Estimates, from a fitted model

# ML-estimated band-gap energy [eV]; ML-estimated thermal conductivity [W/(m K)]; ML-estimated modulus of compression [gigapascals]
Sm0.75Gd2.25Te4 | 0.61 0.72 52
Zn0.32Hg0.68Te (No. 160) | 0.32 1.02 44.1
Ag2GeO0.03S2.97 (No. 36) | 2.00 0.242 53
ZnSe0.9Te0.1 | 2.44 6.3 64
Li3O3Y | 6.18 4.57 96
Pr3Te(ClO2)3 | 3.58 1.43 90
Sr2.03Cd0.97P2 | 1.70 1.78 50.0
Be0.3Zn0.7O | 4.17 13.7 156
CdTe0.35Se0.65 | 1.46 2.97 49.1
ISe7Tl2Y3 | 1.44 0.67 38.1
In0.96Al0.04GaS3 | 2.83 1.34 40.2
ZrHCO3 | 4.27 3.76 80
Ca3In2P3.75As0.25 | 1.46 1.97 55
C4K4O4PbS | 2.94 1.21 28.0
EuCe2O4 | 2.16 2.40 103
LuFe2H5Se2O11 | 2.53 2.31 58
BiO3Zn (No. 2) | 1.78 2.04 117
BiO9S2Tb | 4.17 1.51 64
CuCr2O6 | 1.30 3.73 45.2
Cd4GdLa3O10 | 3.50 1.43 122
Na4O4Ru | 1.10 3.05 53
TbTa0.9P0.1O4 | 4.75 2.45 174
CdO6Pb2W | 2.97 1.17 98
As9O18Pb5 | 3.36 1.51 31.4
CaGaRbS4 | 3.02 1.13 26.6
NaIn0.43Mo1.57O6 | 3.70 2.12 51
ClHgI | 3.11 0.433 13.3
In0.99Ga0.01As0.02P0.98 | 1.35 24.3 68
Cs0.8K0.2Br | 6.82 0.68 15.4
EuYbO3 | 4.16 4.25 149
BaSc2Se4 | 1.74 1.54 58
SrHf0.21Ti0.79O3 (No. 221) | 3.27 6.0 165